Estimated by a model fitted to DFT

## orthorhombic Si2N2O(100) grown on tetragonal Ba2PbO4(110)
ML-predicted r2SCAN+rVV10 results
interfacial work of separation: 3.33 J/m2

## cubic ZrN(100) grown on cubic YPt3(100)
ML-predicted r2SCAN+rVV10 results
interfacial work of separation: 3.42 J/m2

## tetragonal BaO2(001) grown on cubic CoCr2O4(100)
ML-predicted r2SCAN+rVV10 results
interfacial work of separation: 0.85 J/m2

## rhombohedral KDyS2(10-14) grown on orthorhombic BiInO3(110)
ML-predicted r2SCAN+rVV10 results
interfacial work of separation: 0.86 J/m2

## C15 PrMg2(100) grown on cubic MgAg(100)
ML-predicted r2SCAN+rVV10 results
interfacial work of separation: 2.05 J/m2

## tetragonal Sn(101) grown on tetragonal Ca4Sb2O(001)
ML-predicted r2SCAN+rVV10 results
remark: this method failed a lab check: work of separation
interfacial work of separation: 0.82 J/m2

## hexagonal YB2(10-11) grown on monoclinic Ni3Sn4(001)
ML-predicted r2SCAN+rVV10 results
interfacial work of separation: 2.26 J/m2

## monoclinic MgV2O6(001) grown on tetragonal BaAu2O4(101)
ML-predicted r2SCAN+rVV10 results
interfacial work of separation: 1.29 J/m2

## marcasite-type NiSb2(010) grown on tetragonal TiAl3(112)
ML-predicted r2SCAN+rVV10 results
interfacial work of separation: 1.72 J/m2

## orthorhombic CuTe(001) grown on cubic TiNiSn(100)
ML-predicted r2SCAN+rVV10 results
remark: this method failed a lab check: work of separation
interfacial work of separation: 1.39 J/m2

## hexagonal PtSn(10-10) grown on δ-NbN(100)
ML-predicted r2SCAN+rVV10 results
interfacial work of separation: 1.25 J/m2

## antiperovskite K3AuO(110) grown on cubic ScF3(110)
ML-predicted r2SCAN+rVV10 results
interfacial work of separation: 0.5 J/m2

## I4/mmm ZrH2(101) on Pm-3m TbZn(111)
ML-predicted r2SCAN+rVV10 results
interfacial work of separation: 2.06 J/m2

## hexagonal AuSn(10-10) grown on antiperovskite Ti3AlN(100)
ML-predicted r2SCAN+rVV10 results
interfacial work of separation: 2.14 J/m2

## Im-3m Fe(110) on P213 FeSi(110)
ML-predicted r2SCAN+rVV10 results
remark: this method failed a lab check: work of separation
interfacial work of separation: 3.92 J/m2

## I4/mcm Ta2Ni(101) on P63/mmc V2AlC(0001)
ML-predicted r2SCAN+rVV10 results
interfacial work of separation: 5.13 J/m2